Rough figures, taken from calculations and perturbed at random.

The approximate r2SCAN+rVV10 result for the work of separation of the cubic thorium mononitride (100)/rhombohedral antimony telluride (0001) interface (remark: this method failed a lab check: work of separation) is about 1.37 J/m².
For the metastable transition level above valence band (+2/+1) of a defect pair of arsenic replacing silicon and phosphorus replacing silicon in 4H-silicon carbide, approximate HSE06 hybrid DFT yields 3.0 eV.
Applied to a defect pair of arsenic replacing germanium and gallium replacing germanium in argutite (germanium dioxide), approximate HSE06 hybrid DFT gives the binding energy (positive if they attract) (between neutral defects) as 3.85 eV.
Q: What is the approximate r2SCAN+rVV10 with HSE06 band edges electron barrier for Pm-3m NdZn(110) on I-42d CuAlTe2(110) (remark: this method failed a lab check: a barrier's change between two metals on one substrate; 4f levels left out)? A: about 1.02 eV.
Question: For Bi on Si's site next to interstitial N in diamond cubic Si (Fd-3m), what is the binding energy (positive if they attract) (Bi_Si(+1) + N_i(+1) → Bi_Si–N_i(+2)) in approximate HSE06 hybrid DFT? Answer: about 0.5 eV.
In the approximate r2SCAN meta-GGA description of interstitial nickel diffusion in AlAs (aluminum arsenide) (F4̄3m, No. 216, zinc-blende, neutral charge state), the migration barrier (in all three dimensions) is 0.69 eV.
Note on a defect pair of magnesium replacing hafnium and yttrium replacing hafnium in monoclinic hafnium oxide (P2₁/c, No. 14): transition level above valence band (0/-1) with approximate HSE06 hybrid DFT is about 0.83 eV.
With approximate r2SCAN meta-GGA, the shift of the band offsets (GaP less Si) for C in place of Si at the interface of GaP on Si(001) (1.69×10¹⁴ per cm²) is about 0.0 eV.
Note on a defect pair of tungsten replacing hafnium and hydrogen in an interstitial position in HfZrO₄ (HZO) (Pc, No. 7, an ordered alloy): binding energy (positive if they attract) (W_Hf(-1) + H_i(-1) → W_Hf–H_i(-2)) with approximate r2SCAN meta-GGA is about 0.78 eV.
